Source of all values: a machine-learned model estimating the named method's output, not calculations or measurements. Some random noise has been added.

The estimated r2SCAN result for the bulk-to-interface segregation energy of an interstitial N atom at the BaGe/Si(001) interface (remark: an idealized interface) is -3.10 eV.
We consider the YGa2 (relaxed from COD 1523117)/SiGe(001) interface with a single In atom replacing Si (remark: an idealized interface), for which the estimated r2SCAN segregation energy (energy change on moving the dopant from inside the semiconductor to its most stable interface site) is about -0.9 eV.
The estimated r2SCAN number for the interface segregation energy (referenced to the dopant inside the semiconductor, negative if the best interface site attracts it) of the Ga_Ge substitutional defect placed at the CoSi2 (fluorite type)-on-Ge(111) interface (remark: an idealized interface) is -0.1 eV.
The estimated r2SCAN number for the dopant segregation energy of one Au atom in an interstitial position at the V3Ir (relaxed from COD 1523683)/Si(001) interface (remark: an idealized interface) is -2.7 eV.
Evaluating the segregation energy per dopant atom for the O interstitial at an interface site in the V3B2 (relaxed from COD 1510850)/SiGe(001) stack (remark: an idealized interface) with estimated r2SCAN gives -0.7 eV.
The estimated r2SCAN data give the solute segregation energy (energy with the dopant at its preferred interface site less that with it in the semiconductor) for amorphous Y0.8Al0.2O1.5 on Si(001) with In substituting for Si at the interface (remark: an idealized interface; a learned potential made the glass) as -0.2 eV.
What does estimated r2SCAN give for the segregation energy per dopant atom of an interstitial Al atom located at the Ge(111)/Zr2Si (relaxed from COD 2310931) boundary (remark: an idealized interface)? -3.49 eV.
The entry for In substituting for Si where amorphous TiO2 meets Si(001) (remark: an idealized interface; a learned potential made the glass) records the estimated r2SCAN interface segregation energy (referenced to the dopant inside the semiconductor, negative if the best interface site attracts it) as 0.1 eV.
For Cr on SiGe(001) with the As_Si substitutional defect at the interface (remark: an idealized interface), the segregation energy (final minus initial energy as the dopant leaves the semiconductor interior for the best interface site) at the estimated r2SCAN level of theory is -0.9 eV.
The estimated r2SCAN functional places the bulk-to-interface transfer energy (dopant energy at the best interface site minus that in the semiconductor) for substitutional P on the Si site at the plane of contact between Nb and Si(001) (remark: an idealized interface) at -0.6 eV.
